According to ML-PBEsol + SOC, Ti<sub>8</sub>AlSn<sub>2</sub> (space group #12) has a phonon-limited resistivity at 300 K of 197 μΩ cm.
At the ML-DFT (r2SCAN) level, the Sb impurity in Ni at T = 550 K shows a free energy of segregation to grain boundaries of -0.74 eV.
At the ML-DFT (r2SCAN) level, the (120) surface of ThTaN3 (space group Pmn21) shows a surface energy of 1.58 J/m2.
According to an ML model of a dielectric-dependent hybrid + SOC, the junction between KNb<sub>0.75</sub>Ta<sub>0.25</sub>O<sub>3</sub> and LaIn<sub>0.25</sub>Sc<sub>0.75</sub>O<sub>3</sub> (substrate: NdScO<sub>3</sub>(001)) (remark: this method failed a lab check) has a hole barrier from the first layer into the second of 0.14 eV.
At the ML-r2SCAN+rVV10 with HSE06 band edges level, the GeSe monolayer/HfN(100) interface (remark: this method failed a lab check) shows an electron barrier of 0.42 eV.
According to ML-r2SCAN+rVV10, amorphous Pb<sub>43</sub>Te<sub>33</sub>Se<sub>24</sub> (remark: a learned potential made the glass) has a formation energy of -0.29 eV/atom.
According to ML-r2SCAN+rVV10, the interface between Ir(111) and anti-rutile-structured Ti<sub>2</sub>N(101) (remark: this method failed a lab check) has a work of separation of 4.34 J/m².
According to ML-r2SCAN with HSE06 band edges, the point defect Mg<sub>Bi</sub> in BaBiBS<sub>4</sub> (space group #12) (at the chemical potential limit most favorable to the defect) (remark: further charges may be stable) has a formation energy with Fermi level in mid gap of 0.49 eV.
According to ML-DFT (r2SCAN), the (20-21) face of Nb<sub>2</sub>InN (space group #194) has a surface energy of 1.62 J/m2.
According to ML-DFT (r2SCAN), the (031) face of La<sub>3</sub>AlGe (space group #69) has a surface energy of 0.91 J/m2.
At the ML-r2SCAN+rVV10 level, the (110) face of ZnCd<sub>2</sub>Sn<sub>3</sub>As<sub>5</sub>P (space group #122) (from the bulk band edges) shows an ionization energy of 5.03 eV.
According to ML-DFT (r2SCAN), ScIrPtGa (space group Pmmm) has a bulk modulus of 193 GPa.
According to ML-DFT (r2SCAN), NaInS<sub>2</sub> (space group #122) has a mean lattice thermal conductivity with one isotope of each element at 300 K by the Boltzmann equation in r2SCAN of 2.48 W/(m K).
At the ML-DFT-PBEsol level, the neutral point defect Va<sub>Pd</sub> in ZnPd<sub>2</sub>Ag (space group #139) (in the palladium-rich limit) shows a defect formation energy of 1.28 eV.
According to ML-DFT (r2SCAN), La<sub>3</sub>BiO<sub>3</sub> (space group #12) has a hole mass of 0.37 m_e.
According to ML-DFT (r2SCAN), CaGeBi<sub>2</sub>As<sub>2</sub>O<sub>9</sub> (space group #14) has a mean electron mass of 1.09 m_e.